Approximate values from a learned model for known or invented materials

- non-crystalline Si₀.₈₇Y₀.₁₃O₁.₂₂N₀.₄₈: ML-r2SCAN with HSE06's shift (remark: a learned potential made the glass; this method failed a lab check) predicted Tauc optical gap 5.22 eV
- non-crystalline P₂O₅-SiO₂ (molar ratio 40.8:59.2): ML-r2SCAN with HSE06's shift (remark: a learned potential made the glass; this method failed a lab check) predicted Tauc optical gap 7.58 eV
- non-crystalline HfO₂-Al₂O₃-ZrO₂ (molar ratio 82.3:14.3:3.4): ML-r2SCAN with HSE06's shift (remark: a learned potential made the glass; this method failed a lab check) predicted Tauc optical gap 5.54 eV
- non-crystalline SiO₂-La₂O₃-HfO₂ (molar ratio 81.1:14.3:4.6): ML-r2SCAN with HSE06's shift (remark: a learned potential made the glass; this method failed a lab check) predicted Tauc optical gap 6.50 eV
- non-crystalline Si₀.₉₃P₀.₀₇O₁.₀₄N₀.₆₆: ML-r2SCAN with HSE06's shift (remark: a learned potential made the glass; this method failed a lab check) predicted Tauc optical gap 5.32 eV
- non-crystalline Nb₂O₅-TiO₂-SiO₂ (molar ratio 44.9:36.2:18.8): ML-r2SCAN with HSE06's shift (remark: a learned potential made the glass; this method failed a lab check) predicted Tauc optical gap 4.19 eV
- non-crystalline Al₂O₃-TiO₂-GeO₂-SiO₂ (molar ratio 24.2:41:27.3:7.5): ML-r2SCAN with HSE06's shift (remark: a learned potential made the glass; this method failed a lab check) predicted Tauc optical gap 4.40 eV
- non-crystalline In₂O₃-Al₂O₃-ZrO₂ (molar ratio 44.5:23.5:31.9): ML-r2SCAN with HSE06's shift (remark: a learned potential made the glass; this method failed a lab check) predicted Tauc optical gap 3.36 eV
- non-crystalline HfO₂-SrO-Bi₂O₃ (molar ratio 60.4:29.7:9.9): ML-r2SCAN with HSE06's shift (remark: a learned potential made the glass; this method failed a lab check) predicted Tauc optical gap 4.11 eV
- amorphous Zr85Hf8Mg7 oxide: ML-r2SCAN with HSE06's shift (remark: a learned potential made the glass; this method failed a lab check) predicted Tauc optical gap 5.12 eV
- non-crystalline HfO₂-Al₂O₃-La₂O₃ (molar ratio 73.4:19:7.6): ML-r2SCAN with HSE06's shift (remark: a learned potential made the glass; this method failed a lab check) predicted Tauc optical gap 5.67 eV
- non-crystalline S₅₁Sb₃₄Ge₁₁Te₄: ML-r2SCAN with HSE06's shift (remark: a learned potential made the glass; this method failed a lab check) predicted Tauc optical gap 1.39 eV
- amorphous Nb oxynitride with 51% N: ML-r2SCAN with HSE06's shift (remark: a learned potential made the glass; this method failed a lab check) predicted Tauc optical gap 3.03 eV
- non-crystalline Ta₂O₅-TiO₂-Nb₂O₅-GeO₂ (molar ratio 48.8:28.3:8.7:14.2): ML-r2SCAN with HSE06's shift (remark: a learned potential made the glass; this method failed a lab check) predicted Tauc optical gap 4.40 eV
- non-crystalline ZrO₂-HfO₂-Sc₂O₃-SiO₂ (molar ratio 41.1:32.2:11.1:15.6): ML-r2SCAN with HSE06's shift (remark: a learned potential made the glass; this method failed a lab check) predicted Tauc optical gap 5.36 eV
- amorphous Ge5Ti71Se24: ML-r2SCAN with HSE06's shift (remark: a learned potential made the glass; this method failed a lab check) predicted Tauc optical gap 2.88 eV